Estimated by a model fitted to DFT

compound & functional & remark & result \\
\hline
P63/mmc CuS(0001) on P-6m2 MoP(10-11) & ML-predicted r²SCAN+rVV10 & - & ideal work of separation (W$_{sep}$) 2.24 J m-2 \\
Co (0001) on top of scheelite-structured CaMoO$_{4}$ (112) & ML-predicted r²SCAN+rVV10 & this method failed a lab check: a work of adhesion's change between two substrates & separation work 0.87 J m-2 \\
LaVO$_{4}$ (010) [P2$_{1}$/c] grown on CaO (100) [Fm$\bar{3}$m] & ML-predicted r²SCAN+rVV10 & - & ideal work of separation (W$_{sep}$) 0.71 J m-2 \\
Fd-3m Bi2Sn2O7(110) on Pbcn Rh2O3(001) & ML-predicted r²SCAN+rVV10 & - & ideal work of separation (W$_{sep}$) 1.17 J m-2 \\